Surrogate-model predictions

estimated HSE06 gives the nearest-neighbour pair of a single Ta atom replacing Hf and the Cr_i defect in monoclinic HfO2 a binding energy with the Fermi level at the host's own trapped hole's level of -0.69 eV. surrogate HSE06 gives a nearest-neighbor pair of a Be interstitial and substitutional Ti on the Si sublattice in 4H-SiC (P63mc) a binding energy of the complex formed via Ti_Si(0) + Be_i(+1) → Ti_Si–Be_i(+1) of 1.12 eV.